Predictions of a model fitted to DFT for known or invented materials:

Q: What does ML-DFT-r2SCAN give for ordered SnSe0.2S0.8 (space group I4/mmm)?
A: The incompressibility is 54 GPa.

Task: estimate the ML-r²SCAN on a learned potential's paths result for beryllium vacancy migration in BeSe (beryllium selenide) (space group F-43m) (ion charge: 2, path: the easiest).
Answer: migration barrier 1.67 eV

Q: What does ML-r²SCAN+rVV10 give for a Zn(0001) contact to monolayer BiOI?
A: The ideal work of separation (unrelaxed) is 0.32 J/m2.

Task: estimate the ML model of a dielectric-dependent hybrid+SOC result for the junction between AgTa0.5Nb0.5O3 and KTa0.75Nb0.25O3 grown on PbTiO3(001) (remark: this method failed a lab check).
Answer: hole barrier from AgTa0.5Nb0.5O3 into KTa0.75Nb0.25O3 0.79 eV

Q: What does ML-r²SCAN+rVV10 give for Al3AsGe4Sb2 (space group P1)?
A: The formation energy is -0.16 eV/atom.

Q: What does ML-DFT-r2SCAN give for BaCoOS (space group Cmcm) (at a temperature of 300 K)?
A: The isotopically pure lattice thermal conductivity is 3.4 W m-1 K-1.

Task: estimate the ML-G0W0 with spin-orbit coupling result for Zn3Sb2 (zinc antimonide) (space group P42/nmc).
Answer: predicted electronic band gap 0.31 eV

Q: What does ML-DFT (LDA) give for Al3B6Ba2Ca3Ga2Si9 (331) (space group Fm-3m)?
A: The surface energy σ is 1.21 J/m2.

Task: estimate the ML-r²SCAN+rVV10 with HSE06 band edges result for the cubic BaO(100)/orthorhombic SrN6(011) heterointerface.
Answer: hole barrier from BaO into SrN6 2.48 eV

Q: What does ML-DFT-r2SCAN give for CsIn3Br10 (space group Pmma)?
A: The m_e* is 0.46 m0.

Q: What does ML-DFT-r2SCAN give for Li2LaPuS4 (space group P2/m)?
A: The m_e* is 11.8 m0.

Q: What does ML-r²SCAN+rVV10 with HSE06 band edges give for P21/m TiS3(10-1) on I41/amd ScPO4(100)?
A: The hole barrier from TiS3 into ScPO4 is 3.39 eV.